compound & method & remark & mass density (ρ) [g/cm3] \\
\hline
amorphous germanium-silicon (19 at.% Ge and 81 at.% Si) & ML-r2SCAN+rVV10 & a learned potential made the glass & 3.94 \\
amorphous Hf64Al22Ta14 oxide & ML-r2SCAN+rVV10 & a learned potential made the glass & 8.25 \\
amorphous Fe86Al14 & ML-r2SCAN & a learned potential made the glass & 7.00 \\
amorphous germanium-tellurium-selenium (12 at.% Ge, 78 at.% Te and 10 at.% Se) & ML-r2SCAN+rVV10 & a learned potential made the glass & 5.43 \\
amorphous Zn-Si-W-O (cation ratio Zn:Si:W = 59:23:18) & ML-r2SCAN+rVV10 & a learned potential made the glass & 5.08 \\
amorphous Sc-Si-Sr-Zr-O (cation ratio Sc:Si:Sr:Zr = 56:21:16:7) & ML-r2SCAN+rVV10 & a learned potential made the glass & 3.76 \\
amorphous indium-germanium-tellurium (21 at.% In, 50 at.% Ge and 29 at.% Te) & ML-r2SCAN+rVV10 & a learned potential made the glass & 5.75 \\
amorphous germanium-arsenic-antimony-selenium (13 at.% Ge, 6 at.% As, 25 at.% Sb and 56 at.% Se) & ML-r2SCAN+rVV10 & a learned potential made the glass & 4.88 \\
amorphous Al-Hf-Ta-O (cation ratio Al:Hf:Ta = 46:28:26) & ML-r2SCAN+rVV10 & a learned potential made the glass & 6.67 \\
amorphous La-Ta-Hf-Sc-O (cation ratio La:Ta:Hf:Sc = 53:26:10:11) & ML-r2SCAN+rVV10 & a learned potential made the glass & 6.95 \\
amorphous Si93Cr7 oxynitride with 54% N & ML-r2SCAN+rVV10 & a learned potential made the glass & 2.91 \\
amorphous Nb/Ba-doped Ta2O5 (8 cation % Nb and 7 cation % Ba) & ML-r2SCAN+rVV10 & a learned potential made the glass & 7.13 \\
amorphous Y-W-Ge-O (cation ratio Y:W:Ge = 57:28:15) & ML-r2SCAN+rVV10 & a learned potential made the glass & 5.69 \\
amorphous Al77Co23 oxynitride with 50% N & ML-r2SCAN+rVV10 & a learned potential made the glass & 3.59 \\
amorphous silicon-arsenic-tellurium (17 at.% Si, 12 at.% As and 71 at.% Te) & ML-r2SCAN+rVV10 & a learned potential made the glass & 4.96 \\
amorphous Zr92Mg8 oxynitride with 16% N & ML-r2SCAN+rVV10 & a learned potential made the glass & 5.40 \\
amorphous titanium-germanium-selenium-sulfur (24 at.% Ti, 27 at.% Ge, 34 at.% Se and 15 at.% S) & ML-r2SCAN+rVV10 & a learned potential made the glass & 4.35 \\
amorphous silicon-tellurium-selenium (34 at.% Si, 41 at.% Te and 25 at.% Se) & ML-r2SCAN+rVV10 & a learned potential made the glass & 3.94 \\
amorphous germanium-tellurium-selenium (13 at.% Ge, 68 at.% Te and 19 at.% Se) & ML-r2SCAN+rVV10 & a learned potential made the glass & 5.29 \\
amorphous Co69P12Ti7B12 & ML-r2SCAN & a learned potential made the glass & 7.74 \\
amorphous Ga39Ge36Zn25 oxide & ML-r2SCAN+rVV10 & a learned potential made the glass & 4.91 \\
amorphous tungsten-copper-aluminum (56 at.% W, 31 at.% Cu and 13 at.% Al) & ML-r2SCAN & a learned potential made the glass & 14.34 \\
amorphous Ga-Zn-Nb-O (cation ratio Ga:Zn:Nb = 53:27:20) & ML-r2SCAN+rVV10 & a learned potential made the glass & 5.12 \\
amorphous Hf39Al32Si29 oxide & ML-r2SCAN+rVV10 & a learned potential made the glass & 5.52 \\
amorphous Si35.6Ca3.1O35.6N25.8 & ML-r2SCAN+rVV10 & a learned potential made the glass & 2.68 \\
amorphous Ta-B-Si-O (cation ratio Ta:B:Si = 53:29:18) & ML-r2SCAN+rVV10 & a learned potential made the glass & 5.27 \\
amorphous Nb-Y-Hf-Lu-O (cation ratio Nb:Y:Hf:Lu = 70:15:11:4) & ML-r2SCAN+rVV10 & a learned potential made the glass & 5.19 \\
amorphous Y-Ta-In-O (cation ratio Y:Ta:In = 48:34:18) & ML-r2SCAN+rVV10 & a learned potential made the glass & 6.72 \\
amorphous As28Te72 & ML-r2SCAN+rVV10 & a learned potential made the glass & 5.51 \\
amorphous Al-Hf-Si-O (cation ratio Al:Hf:Si = 53:28:19) & ML-r2SCAN+rVV10 & a learned potential made the glass & 5.05 \\
amorphous Ta50Si24Zr20V6 oxide & ML-r2SCAN+rVV10 & a learned potential made the glass & 5.74 \\
amorphous Si31.3Ta4.9Ba2.4B2O17.8N41.6 & ML-r2SCAN+rVV10 & a learned potential made the glass & 3.98 \\